Machine-learning estimates, not calculations

At the ML-HSE06 level, the first-neighbour pair formed by Si occupying one W site and a single Mo atom replacing W in bulk 2H-WS2 (remark: shallow levels aren't counted) shows a ε(-1/-2) − E_V of 0.79 eV. According to surrogate HSE06, a F_i interstitial beside substitutional boron on the hafnium sublattice in monoclinic HfO2 (space group P21/c) (remark: shallow levels aren't counted) has a -1/-2 level, VBM-referenced of 1.84 eV. According to ML-predicted HSE06, Lu on Si's site next to Re on Si's site in β-Si3N4 (remark: shallow levels aren't counted) has a ε(+1/0) above the valence band maximum of 1.56 eV. At the ML-estimated HSE06 level, the nearest-neighbour configuration of Ti occupying one Zr site and W substituting for Hf in HfZrO4 (space group Pc) (an ordered alloy) (remark: shallow levels aren't counted) shows a transition level above valence band (0/-1) of 3.8 eV. According to ML-estimated HSE06, Ta at a site normally held by B paired with a vacancy on the B sublattice at nearest-neighbour distance in bulk hexagonal BN (remark: shallow levels aren't counted) has a transition level above valence band (+1/0) of 2.14 eV. At the ML-estimated HSE06 level, a Cr_i interstitial beside a F atom occupying an O site in rhombohedral LaAlO3 (remark: shallow levels aren't counted) shows a E(+5/+4) − E_VBM of 0.46 eV. At the ML-estimated HSE06 level, a complex of a vacancy on the aluminum site and a manganese interstitial in wurtzite AlN (remark: shallow levels aren't counted) shows a (+2/+1) level measured from the valence band maximum of 1.45 eV. At the surrogate HSE06 level, the Y_Ga substitutional defect adjacent to the As-on-Ga substitution in cubic GaP (remark: shallow levels aren't counted) shows a +1/0 level, VBM-referenced of 1.15 eV. At the ML-estimated HSE06 level, the nearest-neighbour configuration of one Mo atom in place of a host La atom and Sc on the La sublattice in hexagonal La2O3 (remark: shallow levels aren't counted) shows a transition level above valence band (-1/-2) of 4.71 eV. At the estimated HSE06 level, one Li atom in an interstitial position immediately neighbouring an extra Ga atom between lattice sites in β-Ga2O3 (remark: shallow levels aren't counted) shows a ε(+4/+2) − E_V of 3.21 eV. According to estimated HSE06, the nearest-neighbour configuration of substitutional Ru on the C site and Ti occupying one Si site in 4H-SiC (space group P63mc) (remark: shallow levels aren't counted) has a E(0/-1) − E_VBM of 2.67 eV. According to surrogate HSE06, the B_Ga-B_Ga complex in wurtzite GaN (remark: shallow levels aren't counted) has a ε(+1/0) − E_V of 0.6 eV. At the ML-HSE06 level, a Hf_Si substitution beside B substituting for Si in low quartz (SiO2) (remark: shallow levels aren't counted) shows a 0/-1 level, VBM-referenced of 2.1 eV. According to estimated HSE06, the La_Zn-Ti_Zn complex in zinc-blende ZnSe (remark: shallow levels aren't counted) has a transition level for +3/+2 relative to the VBM of 0.67 eV. According to surrogate HSE06, Si at a site normally held by Sn as a nearest neighbour of the P-on-O substitution in rutile SnO2 (remark: shallow levels aren't counted) has a ε(+1/0) − E_V of 2.29 eV. At the ML-estimated HSE06 level, a nearest-neighbor pair of Pd replacing a C atom and Mg in place of one C atom in diamond (C) (remark: shallow levels aren't counted) shows a transition level for 0/-1 relative to the VBM of 3.42 eV. At the ML-HSE06 level, Sc on W's site next to Ti on W's site in bulk 2H-WSe2 (remark: shallow levels aren't counted) shows a -1/-2 thermodynamic level (from VBM) of 0.95 eV. According to ML-HSE06, the 1NN complex of the Be-on-Ga substitution with a vacancy on the In sublattice in InGaZnO4 (space group P2/m) (an ordered alloy) (remark: shallow levels aren't counted) has an energy of the -3/-4 transition above the valence band top of 2.09 eV. According to estimated HSE06, one Y atom in place of a host Ti atom and the Ti vacancy on neighbouring sites in antiferrodistortive SrTiO3 (remark: shallow levels aren't counted) has a ε(-1/-5) − E_V of 1.32 eV. According to estimated HSE06, Hf substituting for Ge next to the Fe-on-Ge substitution in rutile GeO2 (space group P42/mnm) (remark: shallow levels aren't counted) has a (+2/+1) level measured from the valence band maximum of 0.11 eV. According to ML-predicted HSE06, Sr occupying one Sc site adjacent to K at an interstitial site in cubic Sc2O3 (space group Ia-3) (remark: shallow levels aren't counted) has a thermodynamic +1/0 level above the valence band of 0.56 eV. According to ML-HSE06, a complex of the Y-on-O substitution and Sb occupying one Y site at nearest-neighbour separation in bixbyite Y2O3 (remark: shallow levels aren't counted) has a transition level above valence band (+1/0) of 3.89 eV. At the estimated HSE06 level, the Nb_Zr substitutional defect next to Se on the O sublattice in monoclinic ZrO2 (remark: shallow levels aren't counted) shows a +1/0 thermodynamic level (from VBM) of 3.72 eV. At the ML-HSE06 level, F on the O sublattice paired with a single Co interstitial at nearest-neighbour distance in θ-Al2O3 (remark: shallow levels aren't counted) shows a thermodynamic charge transition level (+1/0) from the valence band of 4.98 eV.